Na5WSbSe2S6 in I-4, neutral Sb vacancy, Sb-rich; ML-r2SCAN meta-GGA; E_f: 2.51 eV
LuTlO2Se in Cmc21, neutral O vacancy, O-rich; ML-r2SCAN meta-GGA; E_f: 2.88 eV
Ni2InSb in Fm-3m, neutral V_{Ni}, Ni-rich; ML-r2SCAN meta-GGA; E_f: -0.36 eV
V2SnB2 in P4/mbm, neutral Sn vacancy, Sn-rich; ML-r2SCAN meta-GGA; E_f: 0.00 eV
Ga5C3N in P63mc, neutral V_{N}, N-rich; ML-r2SCAN meta-GGA; E_f: 2.52 eV
CaTa2S6 in P-31m, neutral V_{Ca}, Ca-rich; ML-r2SCAN meta-GGA; E_f: 7.30 eV
Nb3V6Te8Mo3N16 in P4/mmm, neutral Va_{Te}, Te-rich; ML-r2SCAN+rVV10; E_f: 0.84 eV
Hf3Th2Mg3Si5 in I-4m2, neutral Hf vacancy, Hf-rich; ML-r2SCAN meta-GGA; E_f: 2.19 eV
RuBi in Pm-3m, neutral V_{Ru}, Ru-rich; ML-r2SCAN meta-GGA; E_f: -0.78 eV
CaPbTe2 in R-3m, neutral V_{Te}, Te-rich; ML-r2SCAN+rVV10; E_f: 3.21 eV
Tl3PS3 in R3m, neutral V_{S}, S-rich; ML-r2SCAN meta-GGA; E_f: 1.62 eV
CaCuTeO5 in C2/c, neutral V_{O}, O-rich; ML-r2SCAN meta-GGA; E_f: 2.29 eV
Cu2TaO3 in P2, neutral O vacancy, O-rich; ML-r2SCAN meta-GGA; E_f: 4.67 eV
WIr3 in P-6m2, neutral V_{Ir}, Ir-rich; ML-r2SCAN meta-GGA; E_f: 2.03 eV
strontium monoxide in Fm-3m, neutral V_{O}, O-rich; ML-r2SCAN meta-GGA; E_f: 6.95 eV
CrN2Se2 in P2/c, neutral N vacancy, N-rich; ML-r2SCAN meta-GGA; E_f: 1.55 eV
Mg12MnCd3S16 in I-4m2, neutral V_{Cd}, Cd-rich; ML-r2SCAN meta-GGA; E_f: 3.90 eV
Ho2(PO4)3 in C2/c, neutral V_{Ho}, Ho-rich; ML-r2SCAN meta-GGA; E_f: 14.96 eV
KPt2B in P4/mmm, neutral V_{B}, B-rich; ML-r2SCAN meta-GGA; E_f: 1.04 eV
gallium orthotantalate in I41md, neutral V_{O}, O-rich; ML-r2SCAN meta-GGA; E_f: 5.50 eV
SrPd2 in Fd-3m, neutral V_{Sr}, Sr-rich; ML-r2SCAN meta-GGA; E_f: 2.23 eV
Ti5Rh4Zn in P4/mmm, neutral V_{Zn}, Zn-rich; ML-r2SCAN meta-GGA; E_f: 1.54 eV
Ti2GaC in P63/mmc, neutral V_{C}, C-rich; ML-r2SCAN meta-GGA; E_f: 3.72 eV
CaSc3Zn4Ni4Au in R-3m, neutral V_{Ca}, Ca-rich; ML-r2SCAN meta-GGA; E_f: 2.23 eV
CoAl2 in Pnnm, neutral V_{Al}, Al-rich; ML-r2SCAN meta-GGA; E_f: 2.51 eV
CaCo(SeO4)2 in R-3, neutral V_{Se}, Se-rich; ML-r2SCAN+U; E_f: 5.87 eV
Ra3SrNd4Mg2O12 in C2/m, neutral V_{O}, O-rich; ML-r2SCAN meta-GGA; E_f: 6.44 eV
nickelous nitrate in Pa-3, neutral V_{O}, O-rich; ML-r2SCAN meta-GGA; E_f: 1.74 eV
Hf2GeO6 in C2/c, neutral V_{O}, O-rich; ML-r2SCAN meta-GGA; E_f: 3.74 eV
BaGa2SiO6 in P1, neutral V_{O}, O-rich; ML-r2SCAN meta-GGA; E_f: 4.05 eV
VGa10 in Fd-3m, neutral Va_{Ga}, Ga-rich; ML-r2SCAN meta-GGA; E_f: 0.42 eV
Sm4AlPt3 in Pmmm, neutral Pt vacancy, Pt-rich; ML-r2SCAN meta-GGA; E_f: 2.40 eV